compound & functional & result \\
\hline
MgCl$_2$(0001)/Ba$_2$ZnAs$_2$(110) junction, fit 2 & ML-r²SCAN+rVV10 with HSE06 band edges & valence band step from Ba$_2$ZnAs$_2$ to MgCl$_2$ -6.2 eV \\
BaZrO$_3$(100)/NaScO$_2$(10-14) junction & ML-r²SCAN+rVV10 with HSE06 band edges & valence band step from NaScO$_2$ to BaZrO$_3$ -0.1 eV \\
Ca$_3$AsN(110)/XeF$_2$(110) junction & ML-r²SCAN+rVV10 with HSE06 band edges & valence band step from XeF$_2$ to Ca$_3$AsN 2.4 eV \\
Te$_2$SO$_7$(010)/K$_2$SO$_4$(001) junction & ML-r²SCAN+rVV10 with HSE06 band edges & valence band step from K$_2$SO$_4$ to Te$_2$SO$_7$ -2.5 eV \\